Surrogate-model predictions

2H-S2W (P63/mmc, no. 194), (N_S + Y_W) complex / surrogate hybrid DFT (HSE06) / complex binding energy for neutral pair from neutral constituents (positive means attraction) 0.78 eV